Within an ML model of the study of adsorption in HSE06 (starting from r2SCAN's structures), the (010) surface of LiCaBi (space group Pnma) is found to have an adsorption energy of O by HSE06 of -0.70 eV.